{"formula": "C₉H₆CaN₆O₂", "sg": "C2/m", "xc": "ML-r²SCAN+rVV10 shifted to the HSE06 gap", "long-wavelength refractive index": 1.8}
{"formula": "Hg2AlSbCl4", "sg": "Pbcn", "xc": "ML-r²SCAN+rVV10 shifted to the HSE06 gap", "long-wavelength refractive index": 2.3}
{"formula": "NaLi₃Cd₄Cl₃F₉", "sg": "P1̄", "xc": "ML-r²SCAN shifted to the HSE06 gap", "long-wavelength refractive index": 1.6}
{"formula": "NdCoO₃", "sg": "P1̄", "xc": "ML-r²SCAN+U shifted to the HSE06 gap", "long-wavelength refractive index": 2.4}
{"formula": "(B₂H₆OS)(BHBr₃)", "sg": "Cc", "xc": "ML-r²SCAN+rVV10 shifted to the HSE06 gap", "long-wavelength refractive index": 1.7}
{"formula": "FeF₃", "sg": "P6₃22", "xc": "ML-r²SCAN+U shifted to the HSE06 gap", "long-wavelength refractive index": 1.57}
{"formula": "Hf₆Si₈Sb₄O₃₁", "sg": "P2₁/m", "xc": "ML-r²SCAN+U shifted to the HSE06 gap", "long-wavelength refractive index": 2.0}
{"formula": "Sr₂MnNbO₆", "sg": "C2/c", "xc": "ML-r²SCAN+U shifted to the HSE06 gap", "long-wavelength refractive index": 2.2}
{"formula": "Rb₂Cu₃SiAg₂Br₂F₁₂", "sg": "P2₁/c", "xc": "ML-r²SCAN+rVV10 shifted to the HSE06 gap", "long-wavelength refractive index": 1.7}
{"formula": "Gd₂Hf₃V₁₂Mo₂O₄₃", "sg": "P2₁", "xc": "ML-r²SCAN+U shifted to the HSE06 gap", "long-wavelength refractive index": 2.0}
{"formula": "Ba₂CrNbO₆", "sg": "Fm3̄m", "xc": "ML-r²SCAN+U shifted to the HSE06 gap", "long-wavelength refractive index": 2.2}
{"formula": "SrCaY₂Fe₂Ag₄O₁₀", "sg": "P1̄", "xc": "ML-r²SCAN shifted to the HSE06 gap", "long-wavelength refractive index": 2.1}